Output of a DFT surrogate for materials that may not exist.

When the K0.5Ag0.5Ta0.5Nb0.5O3/BiScO3 heterojunction (substrate: KTaO3(001)) is calculated with an ML model of a dielectric-dependent hybrid + spin-orbit coupling (remark: this method failed a lab check), the ΔEc (BiScO3 relative to K0.5Ag0.5Ta0.5Nb0.5O3) is 1.00 eV. When Ti0.53Si0.41Mg0.06O1.94 glass is calculated with ML-DFT-r2SCAN (remark: a learned potential made the glass), the zero-frequency dielectric constant is 11.6.